# Learned estimates of DFT results for known or invented materials (not calculations)

ML-r²SCAN run on Nb3WMo in I4mm, No. 107 finished: absorptive part ε2 of the complex permittivity for 633 nm light = 25.1
ML-r2SCAN+rVV10 run on AgAsRhP in P4mm, No. 99 finished: absorptive part ε2 of the complex permittivity for 633 nm light = 16.5
ML-r²SCAN run on NbAu2Mn3 in P4/mmm, No. 123 finished: absorptive part ε2 of the complex permittivity for 633 nm light = 21.6
ML-r²SCAN run on Zr2Ni4In3 in P-3m1, No. 164 finished: absorptive part ε2 of the complex permittivity for 633 nm light = 17.5
ML-r²SCAN run on Sr3F4Sn4 in Immm, No. 71 finished: absorptive part ε2 of the complex permittivity for 633 nm light = 10.5
ML-r²SCAN run on La2Pt3GaSb4 in P-4m2, No. 115 finished: absorptive part ε2 of the complex permittivity for 633 nm light = 20.1
ML-r²SCAN run on PdAgCuIn in Pmmm, No. 47 finished: absorptive part ε2 of the complex permittivity for 633 nm light = 7.2
ML-r2SCAN+rVV10 run on CuVTe2 in I-4m2 finished: absorptive part ε2 of the complex permittivity for 633 nm light = 6.9